To the reader: each result here is what a machine-learned model estimates the named functional would give, not a calculation or measurement. Some random noise has been added.

Turning to the Ir(001)/Al2O3(0001) (corundum structure) interface after the addition of 10.2 atoms/nm² of S (remark: not checked against measurements), the ML-r²SCAN relaxed interfacial work of separation amounts to about 0.17 J m⁻².
Applied to VC(001) (rock salt type) covered first with an amount of C equivalent to 1.67 ML and then with Bi(0001) (remark: this method has passed no lab check, and failed one on pairs that react), ML-r2SCAN+rVV10 gives the relaxed separation work (lower of the values for leaving the impurity on the film or on the substrate) as 0.19 J m⁻².
The predicted relaxed separation energy per unit area for a film of TiAl(101) on TaN-terminated Ta2N(11-21) (ε-Fe2N type) with 12.7 atoms/nm² of F at the interface (remark: this method has passed no lab check, and failed one on pairs that react), using ML-r2SCAN+rVV10, is 1.0 J m⁻².
The relaxed separation energy per unit area that ML-r2SCAN+rVV10 assigns to a layer of Ti(0001) on a substrate of Ga-terminated Ti2GaC(0001) (211 MAX type) with N at an areal density of 1.8 nm^-2 sandwiched between them (remark: this method has passed no lab check, and failed one on pairs that react) is about 4.2 J m⁻².
Going by ML-r2SCAN+rVV10, the separation energy per unit area (after relaxation, impurity kept on the side that minimizes the energy) for the Pt(001)/WO3(001) (monoclinic tungsten trioxide type) boundary decorated with N impurities at 8.3e14 cm⁻² (remark: this method failed a lab check: a work of adhesion's change between two substrates) should be 0.40 J m⁻².
With ML-r²SCAN, the film-substrate work of separation (including relaxation, with the impurity remaining on the surface where it is more stable) for Be(0001) in contact with KBr(110) (rock salt type) across an interface containing a sheet density of 2.8e14 Cr atoms per cm² (remark: not checked against measurements) is 0.7 J m⁻².
ML-r2SCAN+rVV10 puts the work of separation (relaxed separated slabs minus the joined interface, per unit area, with the impurity on its preferred side) for Ta2C(0001) (anti-CdI2 type) coated with Nb(110), with a sheet density of 8.4e14 B atoms per cm² at the boundary (remark: this method has passed no lab check, and failed one on pairs that react) at 6.42 J m⁻².
With ML-r²SCAN, the relaxed work of separation for an interface holding B at a coverage of 1/4 ML between Cu(111) and Al2O3(11-20) (corundum structure) (remark: not checked against measurements) is 1.0 J m⁻².
Next is Au(001) on ZrO2(210) (polar orthorhombic hafnia structure) with P at an areal density of 6.0 nm^-2 trapped beneath the film (remark: not checked against measurements), where ML-r²SCAN puts the interfacial work of separation (both surfaces relaxed, impurity retained by the one that binds it more strongly) at 0.8 J m⁻².
